Approximate values from a learned model.

When amorphous Ga<sub>0.14</sub>As<sub>0.2</sub>Te<sub>0.51</sub>Se<sub>0.15</sub> is calculated with ML-r2SCAN+D3 (remark: a learned potential made the glass), the form. energy is -0.08 eV/atom.